# Learned estimates of DFT results (not first-principles results)

[ML-r2SCAN+rVV10] ZrV3Te7Se2 (space group Pna21): estimated band-gap energy = 0.00 eV
[ML-DFT-r2SCAN] La5MgBi2SbIrO (space group P1): elastic shear modulus = 26.8 GPa
[ML-DFT-HSE06] amorphous As59Al24Mg17 oxide (remark: a learned potential made the glass): estimated band gap Eg including band-tail states = 4.63 eV
[ML-DFT-r2SCAN] HgHf2Zr2N3 (space group P4/mbm): estimated band-gap energy = 0.00 eV
[ML-DFT-r2SCAN] Ti3Sb on amorphous Al2O3 (remark: a learned potential made the glass): unrelaxed W_sep = 1.37 J/m²
[ML-DFT-r2SCAN] Zr3CoIr2Al3 (space group P-62m), (10-10) surface: surface energy σ = 2.09 J/m²
[ML-r2SCAN with HSE06 band edges] Zr3Ir/silicon (001) Schottky junction (remark: this method failed a lab check): Schottky barrier height for electrons = 0.23 eV
[ML-r2SCAN+rVV10] Hf2GeO6 (space group P21/c): ΔEf = -3.17 eV/atom
[ML-r2SCAN with hybrid band edges] ML tungsten diselenide covered by PrO1.29N0.14 (remark: a learned potential made the glass; this method failed a lab check; 4f levels left out): CBO (insulator minus the semiconductor) = 2.50 eV
[ML-r2SCAN+rVV10] K2ScNpS4 (space group P2/m): electron effective mass m* = 0.61 mₑ
[ML-DFT-r2SCAN] K2RuBr4F2 (space group R32): mh = 4.3 mₑ
[ML-HSE06+SOC] Al0.125Ga0.875As/GaAs0.6875Sb0.3125 on InP(001) (remark: this method failed a lab check): valence band lineup (first layer measured from the second layer) = -0.23 eV
[ML-DFT-r2SCAN] film of crystalline NbTaC2 on zirconia, with 2 interfacial O atoms per nm² (remark: a learned potential made the glass): unrelaxed W_sep = 3.68 J/m²
[ML-DFT-r2SCAN] La2VGaCoSi3 (space group P4/mmm): elastic shear modulus = 62 GPa
[ML-DFT-r2SCAN] NaCo2Si4 (space group R-3m): ΔEf = -0.22 eV/atom
[ML-HSE06+SOC] Al0.75Ga0.25As0.75Sb0.25/Si0.8125Ge0.0625Sn0.125 heterojunction on GaAs(001) (remark: this method failed a lab check): valence band lineup (first layer measured from the second layer) = -0.10 eV
[ML-r2SCAN with HSE06 band edges] Cd2OSe (space group I-42d), K atom occupying a Cd lattice site (K_{Cd}), growth conditions giving the lowest defect formation energy (remark: further charges may be stable): formation energy with the Fermi level at midgap = 2.13 eV
[ML-RPBE] Ni3Pt7 (space group Im-3m), (111) surface: RPBE-calculated adsorption energy E_ads for CO = -1.52 eV
[ML-r2SCAN with HSE06 band edges] Zr2Si on Cd2SeTe(110) (remark: this method failed a lab check): Schottky barrier height for electrons = -0.29 eV
[ML-r2SCAN+rVV10] amorphous Al60Na27Co7Sr6 oxide (remark: a learned potential made the glass): modulus of elasticity = 88 GPa
[ML-DFT-r2SCAN] HfTiMoPt (space group F-43m), (110) surface: electron work function = 4.34 eV
[ML-r2SCAN+rVV10] ruthenium monosilicide (100)/bismuth dioxide (111) (remark: this method failed a lab check): W_sep = 3.09 J/m²
[ML-r2SCAN+rVV10] Cs4Rb8Ag6Bi3As3 (space group Amm2): B0 = 17.0 GPa
[ML-DFT-HSE06] La2Zn2C3N10 (space group C222): estimated band-gap energy = 3.91 eV